Calculated results with some random noise added

Crystal, Space group, System, Theory, Result
4H-SiC, P63mc, C on Si's site next to F on C's site, approximate HSE06, Eb (isolated defects minus complex) for EF = Ev + Eg/2 1.42 eV
α-quartz SiO₂, -, P_Si-Hᵢ complex, approximate HSE06, Eb (isolated defects minus complex) for P_Si⁺¹ + Hᵢ⁻¹ ⇌ (P_Si-Hᵢ)⁰ 1.97 eV